Estimates, from a fitted model

ML-estimated Young's modulus [GPa]
Mn0.037Cd0.963GeP2, 93
MoNbTaTiVC₅, 478
Ru3AuC, 294
Hf₀.₈Ni₂Sn₂.₂, 156
NdAl2Rh2O, 188
Ti₀.₈Si₀.₂, 191
SrBe13In2, 189
W0.49Mo0.51C, 608
TaPt1.76Pd2.24, 248
tetragonal calcium tetraboride (CaB₄) (P4/mbm), 244
LaTeRhO₆, 142
Ir₀.₀₅Zn₀.₉₅, 115
Tm₀.₉₅Pr₀.₀₅, 69
Sc₃GaN, 226
Co₄.₃₁Pd₀.₆₉Zn₈, 145
Ho2CaAl2O7, 267
Cr4H8N2O13, 78
hexagonal Ta₁.₁Mn₁.₉ (P6₃/mmc), 253
KB₂.₆₀₈₂Ga₃.₀₆₁₈, 128
Mn₂.₀₈Mo₀.₉₂, 240
Sc₀.₃Yb₁.₇Si₂O₇, 191
MnZrV, 119
NiB2, 294
Ti2NiO5, 218